Estimated by a model fitted to DFT

Im-3m Mo(110) on C2/m CuAl(11-2) was studied in ML-predicted r2SCAN+rVV10, where its work of separation equals 4.08 J/m².

Within ML-predicted r2SCAN+rVV10, the Al(111)/CaWO4(112) interface (remark: this method failed a lab check: a work of adhesion's change between two substrates) is found to have a work of separation of 0.65 J/m².